These calculated values have been blurred a little, so none is exact.

Based on approximate r2SCAN, the three-dimensional migration energy for La migration by the interstitial mechanism in CaF2 (Fm-3m, fluorite-type, charge +3) is estimated at about 3.03 eV.
In the case of zinc interstitial migration in 4H-SiC (q=+2), the migration energy in the (0 0 1) plane from approximate r2SCAN is about 1.08 eV.
Note that the approximate HSE06 migration energy in the (0 0 1) plane for Sb migration by the interstitial mechanism in TiO2 (P42/mnm, rutile, charge +5) (remark: r2SCAN's barrier changed by -0.58 eV from the smaller supercell to the larger, so it may not be converged in the cell's size) is 1.53 eV.
The approximate r2SCAN functional places the three-dimensional migration energy for migration of the Ti_{Al}–V_{Al} pair in zinc-blende AlAs (q=-2) at 1.72 eV.
Property: three-dimensional migration energy; system: migration of the Pt_{Al}–V_{Al} pair in fcc Al; approximate r2SCAN value: about 0.93 eV.
Method: approximate HSE06; property: ΔE_m ([0 0 1] direction); structure: germanium interstitial migration in orthorhombic Si2N2O (q=0); value: 0.9 eV.
Using approximate r2SCAN, we find that the three-dimensional migration energy for oxygen interstitial migration in hcp Ti is 2.3 eV.
Approximate HSE06 puts the ΔE_m ([1 0 0] direction) for bromine interstitial migration in ordered ferroelectric Hf0.5Zr0.5O2 (q=-1) (remark: In r2SCAN a form with the displaced host atom further from the guest, or the host further rearranged, lies up to 0.6 eV below the lowest compact form) at 1.1 eV.
